Rough figures, taken from calculations and perturbed at random.

The short answer is that the approximate r2SCAN meta-GGA E(dopant in In0.25Ga0.75As) − E(dopant in GaAs) for Be in place of Ga or In at the interface of In0.25Ga0.75As on GaAs(001) (1.56×10¹⁴ per cm²) is about -0.1 eV.
For O as an interstitial at the interface of Si0.75Ge0.25 on Si(110) (1.19×10¹⁴ per cm²) (remark: the alloy is an ordered stand-in), the approximate r2SCAN meta-GGA transfer energy from bulk Si to bulk Si0.75Ge0.25 is -0.2 eV.
Within the approximate HSE06 hybrid DFT approximation, the E(dopant in In0.25Ga0.75N) − E(dopant in GaN) for tin substituted for gallium or indium at the interface between In0.25Ga0.75N and the GaN(0001) substrate (2.85×10¹⁴ cm⁻²) takes the value about -0.35 eV.
Note that the approximate r2SCAN meta-GGA partition energy ΔE_part (in Ge relative to in Si) for Ga replacing Ge or Si at the interface between Ge and the Si(111) substrate (1.95×10¹⁴ cm⁻²) is about -0.59 eV.
For the In0.5Al0.5P/In0.5Ga0.5P(001) heterojunction with an interfacial S_P defect (1.55×10¹⁴ cm⁻²), the E(dopant in In0.5Al0.5P) − E(dopant in In0.5Ga0.5P) at the approximate r2SCAN meta-GGA level of theory is about 0.08 eV.
